Estimated by a model fitted to DFT

a film of silica(100) (P4_12_12) on hexagonal cadmium sulfide (11-20) was studied in estimated r2SCAN+rVV10, where its ideal work of separation (W_sep) equals 1.2 J/m².
Within estimated r2SCAN+rVV10, a film of SrNbO3(100) on terbium arsenide (100) is found to have an ideal work of separation (W_sep) of 1.7 J/m².
a film of copper tantalum sulfide (110) on Sr3BiN(110) was studied in estimated r2SCAN+rVV10, where its ideal work of separation (W_sep) equals 1.5 J/m².
Within estimated r2SCAN+rVV10, a film of tungsten ditelluride (001) on Ni5Ge3(100) is found to have an ideal work of separation (W_sep) of 1.2 J/m².
Within estimated r2SCAN+rVV10, Fd-3m YRh2(111) on F-43m BN(111)A (remark: this method failed a lab check: work of separation) is found to have an ideal work of separation (W_sep) of 3.5 J/m².
Within estimated r2SCAN+rVV10, a film of calcium iodide (0001) on ZrGeTe4(010) is found to have an ideal work of separation (W_sep) of 0.2 J/m².
Within estimated r2SCAN+rVV10, a film of SrNiF6(10-10) on hexagonal gallium nitride (0001)A is found to have an ideal work of separation (W_sep) of 1.5 J/m².
Within estimated r2SCAN+rVV10, Pm-3m MgAg(100) on I-42m Zr3GeO8(001) (remark: this method failed a lab check: work of separation) is found to have an ideal work of separation (W_sep) of 1.5 J/m².
a film of ZrRh3(100) on cesium chloride (110) was studied in estimated r2SCAN+rVV10 (remark: this method failed a lab check: work of separation), where its ideal work of separation (W_sep) equals 0.7 J/m².
P4/mmm NbRu(101) on Fm-3m Pt(100) was studied in estimated r2SCAN+rVV10, where its ideal work of separation (W_sep) equals 5.5 J/m².
P-3m1 ZrTe2(0001) on Cmcm YSi(001) was studied in estimated r2SCAN+rVV10, where its ideal work of separation (W_sep) equals 0.9 J/m².
a film of AuSn(0001) on hafnium dodecaboride (100) was studied in estimated r2SCAN+rVV10, where its ideal work of separation (W_sep) equals 2.5 J/m².
a film of Ag3Sn(001) on ZrPtGe(100) was studied in estimated r2SCAN+rVV10, where its ideal work of separation (W_sep) equals 2.8 J/m².
Within estimated r2SCAN+rVV10, a film of tungsten diphosphide (021) on Cs2HgO2(110) (remark: this method failed a lab check: work of separation) is found to have an ideal work of separation (W_sep) of 0.5 J/m².
Within estimated r2SCAN+rVV10, Pa-3 CuS2(110) on F-43m ZnSe(110) (remark: this method failed a lab check: work of separation) is found to have an ideal work of separation (W_sep) of 0.7 J/m².
Within estimated r2SCAN+rVV10, I41/amd Sn(100) on Cmcm ScGe2(010) is found to have an ideal work of separation (W_sep) of 1.7 J/m².
the zirconium silicate (101)/aluminum(111) interface was studied in estimated r2SCAN+rVV10 (remark: this method failed a lab check: a work of adhesion's change between two substrates), where its separation work equals 1.2 J/m².
Within estimated r2SCAN+rVV10, a film of SrMg(111) on trimolybdenum silicide (100) is found to have an ideal work of separation (W_sep) of 2.4 J/m².
a film of YCuS2(100) on germanium selenide (100) was studied in estimated r2SCAN+rVV10, where its ideal work of separation (W_sep) equals 0.3 J/m².
Within estimated r2SCAN+rVV10, the lithium fluoride (001)/calcium(001) interface (remark: this method failed a lab check: a work of adhesion's change between two substrates) is found to have a separation work of 0.3 J/m².
Within estimated r2SCAN+rVV10, a film of hexagonal molybdenum ditelluride (0001) on terbium arsenate (100) is found to have an ideal work of separation (W_sep) of 0.3 J/m².
a film of iridium monosilicide (011) on lanthanum fluoride selenide (0001) was studied in estimated r2SCAN+rVV10 (remark: this method failed a lab check: work of separation), where its ideal work of separation (W_sep) equals 1 J/m².
Within estimated r2SCAN+rVV10, Fm-3m KH(110) on F-43m InP(110) is found to have an ideal work of separation (W_sep) of 1.3 J/m².
a film of xenon(110) on tin selenide (010) (Cmcm) was studied in estimated r2SCAN+rVV10, where its ideal work of separation (W_sep) equals 0.2 J/m².